Calculated results with some random noise added

Compound	Space group	Case	Functional	Remark	Result
C	Fd-3m	B on C's site next to Mg on C's site	approximate HSE06 hybrid DFT	-	association energy (positive means attraction) for B_C (q = -1) + Mg_C (q = +1) + h⁺ → (B_C-Mg_C) (q = +1) 2.82 eV
bixbyite In2O3	Ia-3	Sn on In's site next to Zr on In's site	approximate HSE06 hybrid DFT	-	association energy (positive means attraction) for neutral pair from neutral constituents -0.52 eV
4H-carborundum	P63mc	complex formed by a S substitutional on C and a C-on-Si antisite defect	approximate HSE06 hybrid DFT	C_Si–S_C can rearrange into a lower defect	association energy (positive means attraction) for neutral pair from neutral constituents 2.37 eV
tetragonal SrTiO3	I4/mcm	F on O's site next to a vacancy of Sr	approximate HSE06 hybrid DFT	sensitive to the host's soft mode; the perfect host can distort, which the reference lacks	association energy (positive means attraction) for F_O (q = +1) + Va_Sr (q = -2) → (F_O-Va_Sr) (q = -1) -0.46 eV
ordered Hf0.5Zr0.5O2	Pc	complex formed by a vacant O site and an Y substitutional on Zr, compositionally ordered alloy	approximate HSE06 hybrid DFT	-	association energy (positive means attraction) for n-type limit, EF = Ec 0.1 eV
InGaZnO4	P2/m	Al on Zn's site next to Sn on Ga's site, an ordered alloy	approximate HSE06 hybrid DFT	-	association energy (positive means attraction) for neutral pair from neutral constituents -0.83 eV
gallium mononitride	-	complex formed by a native Ga interstitial and an In substitutional on Ga	approximate HSE06 hybrid DFT	-	association energy (positive means attraction) for In_Ga (q = 0) + Ga_i (q = +1) → (In_Ga-Ga_i) (q = +1) -0.02 eV
zinc monoxide	-	complex formed by a vacant O site and a Si substitutional on Zn	approximate HSE06 hybrid DFT	-	association energy (positive means attraction) for Si_Zn (q = +2) + Va_O (q = 0) → (Si_Zn-Va_O) (q = +2) -1.16 eV
monoclinic zirconium oxide	-	complex formed by a vacant O site and a Nb substitutional on Zr	approximate HSE06 hybrid DFT	-	association energy (positive means attraction) for neutral pair from neutral constituents 0.73 eV
alpha-aluminium oxide	-	complex formed by a Ca substitutional on Al and a C substitutional on O	approximate HSE06 hybrid DFT	-	association energy (positive means attraction) for neutral pair from neutral constituents 2.84 eV
gallium monoarsenide	-	complex formed by a Be substitutional on Ga and an As-on-Ga antisite defect	approximate HSE06 hybrid DFT	-	association energy (positive means attraction) for As_Ga (q = +1) + Be_Ga (q = -1) → (As_Ga-Be_Ga) (q = 0) -0.04 eV
elemental silicon	-	complex formed by a N interstitial and a substitutional Se impurity	approximate HSE06 hybrid DFT	-	association energy (positive means attraction) for Se_Si (q = +1) + N_i (q = 0) → (Se_Si-N_i) (q = +1) 1.4 eV
hexagonal lanthanum(III) oxide	-	complex formed by a native O interstitial and a Si substitutional on La	approximate HSE06 hybrid DFT	-	association energy (positive means attraction) for neutral pair from neutral constituents 2.66 eV
rhombohedral LaAlO3	R-3c	vacancy of Al next to a vacancy of O	approximate HSE06 hybrid DFT	-	association energy (positive means attraction) for Va_Al (q = -3) + Va_O (q = +2) → (Va_Al-Va_O) (q = -1) 1.98 eV
2H-molybdenum(IV) sulfide	P63/mmc	complex formed by a Ta substitutional on Mo and a N substitutional on S	approximate HSE06 hybrid DFT	-	association energy (positive means attraction) for N_S (q = 0) + Ta_Mo (q = -1) → (N_S-Ta_Mo) (q = -1) 0.23 eV
magnesium monoxide	-	complex formed by a vacant Mg site and a Li substitutional on Mg	approximate HSE06 hybrid DFT	-	association energy (positive means attraction) for n-type limit, EF = Ec -0.87 eV
2H-tungsten(IV) selenide	-	complex formed by a Re substitutional on W and a Cl substitutional on Se	approximate HSE06 hybrid DFT	the donor level of Re_W is probably too deep	association energy (positive means attraction) for Cl_Se (q = +1) + Re_W (q = +1) → (Cl_Se-Re_W) (q = +2) -0.51 eV
Cu2O	Pn-3m	N on O's site next to Na on Cu's site	approximate HSE06 hybrid DFT	-	association energy (positive means attraction) for neutral pair from neutral constituents -0.53 eV
alpha-quartz silicon(IV) oxide	P3221	complex formed by a vacant O site and a B substitutional on Si	approximate HSE06 hybrid DFT	-	association energy (positive means attraction) for B_Si (q = -1) + Va_O (q = 0) → (B_Si-Va_O) (q = -1) -0.42 eV